Properties predicted by machine learning for known or invented materials (not simulated directly).

| Crystal | Theory | Remark | Result |
|---|---|---|---|
| In0.8125Ga0.1875As/In0.875Ga0.125As on GaSb(001) | ML-HSE06+SOC | this method failed a lab check | conduction band offset E_c(In0.875Ga0.125As) − E_c(In0.8125Ga0.1875As) 0.00 eV |
| ZnCdSe (Zn fraction 0.4375)/Al0.875Ga0.125As0.4375Sb0.5625 heterostructure on InP(001) | ML-HSE06+SOC | this method failed a lab check | conduction band offset E_c(Al0.875Ga0.125As0.4375Sb0.5625) − E_c(Zn0.4375Cd0.5625Se) 0.89 eV |
| GaAsSb (Sb fraction 0.9375)/In0.4375Al0.5625As0.625P0.375 heterostructure on InP(110) | ML-HSE06+SOC | this method failed a lab check | conduction band offset E_c(In0.4375Al0.5625As0.625P0.375) − E_c(GaAs0.0625Sb0.9375) -0.05 eV |
| InAs/In0.25Al0.375Ga0.375Sb heterostructure on In0.375Ga0.625As(001) | ML-HSE06+SOC | this method failed a lab check | conduction band offset E_c(In0.25Al0.375Ga0.375Sb) − E_c(InAs) 0.97 eV |
| ZnCdS (Zn fraction 0.5)/In0.125Al0.8125Ga0.0625As0.6875Sb0.3125 heterostructure on GaAs(110) | ML-HSE06+SOC | this method failed a lab check | conduction band offset E_c(In0.125Al0.8125Ga0.0625As0.6875Sb0.3125) − E_c(Zn0.5Cd0.5S) 0.38 eV |
| InGaAs (In fraction 0.5)/Al0.6875Ga0.3125As0.125Sb0.875 heterostructure on InAs(001) | ML-HSE06+SOC | this method failed a lab check | conduction band offset E_c(Al0.6875Ga0.3125As0.125Sb0.875) − E_c(In0.5Ga0.5As) 1.26 eV |
| Zn0.8125Cd0.1875S0.125Te0.875/Al0.75Ga0.25As0.75P0.25 on Zn0.125Cd0.875Se(001) | ML-HSE06+SOC | this method failed a lab check | conduction band offset E_c(Al0.75Ga0.25As0.75P0.25) − E_c(Zn0.8125Cd0.1875S0.125Te0.875) -0.42 eV |
| GeSn (Sn fraction 0.03125)/Si0.1875Ge0.6875Sn0.125 heterostructure on Ge0.9Sn0.1(001) | ML-HSE06+SOC | this method failed a lab check | conduction band offset E_c(Si0.1875Ge0.6875Sn0.125) − E_c(Ge0.96875Sn0.03125) 0.15 eV |
| SiGe (Ge fraction 0.90625)/Si0.875Ge0.0625Sn0.0625 heterostructure on Si0.5Ge0.5(001) | ML-HSE06+SOC | this method failed a lab check | conduction band offset E_c(Si0.875Ge0.0625Sn0.0625) − E_c(Si0.09375Ge0.90625) -0.46 eV |
| GaSb/AlGaSb (Al fraction 0.125) heterostructure on Al0.125Ga0.875Sb(001) | ML-HSE06+SOC | this method failed a lab check | conduction band offset E_c(Al0.125Ga0.875Sb) − E_c(GaSb) 0.07 eV |
| HgSe/Zn0.4375Cd0.0625Mg0.5Te on CdTe(001) | ML-HSE06+SOC | this method failed a lab check | conduction band offset E_c(Zn0.4375Cd0.0625Mg0.5Te) − E_c(HgSe) 1.72 eV |
| InGaAs (In fraction 0.75)/Hg0.375Zn0.125Cd0.5S0.5Se0.5 heterostructure on InP(001) | ML-HSE06+SOC | this method failed a lab check | conduction band offset E_c(Hg0.375Zn0.125Cd0.5S0.5Se0.5) − E_c(In0.75Ga0.25As) -0.17 eV |